Estimates for ideal, clean interfaces

Formula	Method	Remark	Work of separation (WoS) [J/m2]
Ti(0001) on TiSi-ended Ti5Si3(10−11) (Mn5Si3 structure)	surrogate r2SCAN+rVV10	this method has passed no lab check, and failed one on pairs that react	4.03
MgF2(110) covered by La(111)	surrogate r2SCAN+rVV10	this method failed a lab check: a work of adhesion's change between two substrates	0.77